Q: What does ML-r²SCAN give for Ba6InAl [I4/mmm, tetragonal]?
A: The enthalpy of formation is -0.2 eV/atom.

Q: What does ML-r2SCAN+rVV10 with HSE06 band edges give for a LiTl(110)/Ga2AsP(100) [zincblende (110)] stack (remark: this method failed a lab check)?
A: The n-type SBH is 1.1 eV.

Q: What does ML-r2SCAN+rVV10 give for a neutral N vacancy in Sc2TiN2 [P-3m1] (N-rich)?
A: The formation energy is 4.8 eV.

Q: What does ML-r²SCAN give for a FeCo5Ni12(221) slab [Cmmm, orthorhombic]?
A: The workfunction is 5.0 eV.

Q: What does ML-r²SCAN give for Sc3Ni19As3P2 [Imm2, orthorhombic]?
A: The plasma frequency is 2.3 eV.

Task: estimate the ML-r²SCAN result for Ca2In5Ge [Pbam, orthorhombic].
Answer: incompressibility 45 GPa

Task: estimate the ML-r²SCAN result for RaSiGe3O9 [P1].
Answer: average linear thermal expansivity at room temperature 5 ppm/K

Task: estimate the ML-r2SCAN+rVV10 result for HfTe3(001) on MnAl(001) (remark: this method failed a lab check).
Answer: work of separation (WoS) 1.6 J/m2